crystal; space group; case; theory; result
Cd2Hg2MoWO10; P1; -; ML-r2SCAN meta-GGA; infrared intensity I_IR of the strongest IR-active phonon 2185 km/mol
MgNbYO4; P4122; -; ML-r2SCAN+U; electron effective mass m_e* along the c direction 2.9 m0
Y₂Pt₃AgAl₄; P-4m2; -; ML-r2SCAN meta-GGA; ρ·λ 12.3 ×10⁻¹⁶ Ω m²
Lu2SiCl2; R-3m; at 300 K; ML-r2SCAN+rVV10; phonon thermal conductivity 7.5 W/mK